## Sr3Au8Ge3 (Pnnm, orthorhombic)
ML-r²SCAN results
interband ε2 averaged over 800–2500 nm: 37.0

## Ce3Tc7Ir10 (P-6m2, hexagonal)
ML-r²SCAN results
interband ε2 averaged over 800–2500 nm: 68.3

## Y3NiGe3 (C2/m, monoclinic)
ML-r²SCAN results
interband ε2 averaged over 800–2500 nm: 25.9

## Ta4Ru2Cu (R-3m)
ML-r²SCAN results
interband ε2 averaged over 800–2500 nm: 48.1

## CaSc2Ga3 (P4/mmm, tetragonal)
ML-r²SCAN results
interband ε2 averaged over 800–2500 nm: 29.4

## Sr2Cu3Ga4Al (P-4m2, tetragonal)
ML-r²SCAN results
interband ε2 averaged over 800–2500 nm: 30.2

## SmAg4Cd (F-43m)
ML-r²SCAN results
interband ε2 averaged over 800–2500 nm: 36.7

## ordered Ni2Ge0.5Si0.5 (P4mm, tetragonal)
ML-r²SCAN results
interband ε2 averaged over 800–2500 nm: 40.8

## F2Zn3NiGe4 (P-4m2, tetragonal)
ML-r²SCAN results
interband ε2 averaged over 800–2500 nm: 35.0

## Sc2MoRh5B2 (P4/mbm, tetragonal)
ML-r²SCAN results
interband ε2 averaged over 800–2500 nm: 31.1

## Pt3In (I4/mcm, tetragonal)
ML-r²SCAN results
interband ε2 averaged over 800–2500 nm: 37.6

## La3RhIn (C2/m)
ML-r²SCAN results
interband ε2 averaged over 800–2500 nm: 39.6

## CsCu6Ge2Pd8 (I4/mmm, tetragonal)
ML-r²SCAN results
interband ε2 averaged over 800–2500 nm: 35.8

## Ni2BPPt2 (C2/m)
ML-r²SCAN results
interband ε2 averaged over 800–2500 nm: 32.5

## Ru3NiPd2Zn3 (P-62m)
ML-r²SCAN results
interband ε2 averaged over 800–2500 nm: 59.0

## Y2GeAs (Cmcm)
ML-r²SCAN results
interband ε2 averaged over 800–2500 nm: 12.7